Surrogate-model predictions

Nb2AlC (0001)/GeSb2Te4 (0001) stack by estimated r2SCAN+rVV10 (remark: this method failed a lab check: work of separation) => work of separation 2.4 J/m²
LiGa (110)/HoMg (110) stack by estimated r2SCAN+rVV10 => work of separation 1.8 J/m²
IrP3 (100)/TmOI (001) stack by estimated r2SCAN+rVV10 => work of separation 0.3 J/m²
Cu15Si4 (100)/HfC (100) stack by estimated r2SCAN+rVV10 => work of separation 2.5 J/m²
ZnWO4 (010)/SiC2N4 (100) stack by estimated r2SCAN+rVV10 => work of separation 0.8 J/m²
LaRh2 (110)/BaSiN2 (010) stack by estimated r2SCAN+rVV10 (remark: this method failed a lab check: work of separation) => work of separation 1.4 J/m²
cubic La2O3 (110)/BaMgF4 (010) stack by estimated r2SCAN+rVV10 => work of separation 1.2 J/m²
Ti8C5 (01-12)/BiOF (001) stack by estimated r2SCAN+rVV10 (remark: this method failed a lab check: work of separation) => work of separation 2.1 J/m²
MgB2 (10-11)/TaB2 (0001) stack by estimated r2SCAN+rVV10 => work of separation 4.1 J/m²
Ti4O5 (100)/V2GaC (0001) stack by estimated r2SCAN+rVV10 => work of separation 3.3 J/m²
CsH (100)/BaO (100) stack by estimated r2SCAN+rVV10 => work of separation 0.2 J/m²
AuSn (0001)/PdTe (10-10) stack by estimated r2SCAN+rVV10 => work of separation 1.2 J/m²
TiAl (001)/Ni2Si (100) stack by estimated r2SCAN+rVV10 => work of separation 4.6 J/m²
Im-3m Nb(110) on I4/mmm Gd2BiO2(103) by estimated r2SCAN+rVV10 => work of separation 2.6 J/m²
P41212 Ti5Si4(100) on F-43m ZnTe(110) by estimated r2SCAN+rVV10 (remark: this method failed a lab check: work of separation) => work of separation 1.6 J/m²
Cs2ZrCl6 (110)/KI (110) stack by estimated r2SCAN+rVV10 => work of separation 0.3 J/m²
I4/mmm Pt2Si(112) on I4/mcm AgAuF4(110) by estimated r2SCAN+rVV10 (remark: this method failed a lab check: work of separation) => work of separation 1.1 J/m²
Pd16S7 (110)/YZn (100) stack by estimated r2SCAN+rVV10 => work of separation 4.3 J/m²
TiRu (100)/PbCl2 (100) stack by estimated r2SCAN+rVV10 (remark: this method failed a lab check: work of separation) => work of separation 1.8 J/m²
Sb2Te (0001)/Nb2B3 (010) stack by estimated r2SCAN+rVV10 => work of separation 2 J/m²
TaAs2 (20-1)/Y2C (10-14) stack by estimated r2SCAN+rVV10 => work of separation 2.5 J/m²
Ge2As2Te5 (0001)/InN (0001)A stack by estimated r2SCAN+rVV10 => work of separation 1.1 J/m²
NdPt2 (110)/NiF2 (100) stack by estimated r2SCAN+rVV10 (remark: this method failed a lab check: work of separation) => work of separation 1.6 J/m²
I4/m Ta4N5(100) on P4/nmm LaOF(101) by estimated r2SCAN+rVV10 (remark: this method failed a lab check: work of separation) => work of separation 1.9 J/m²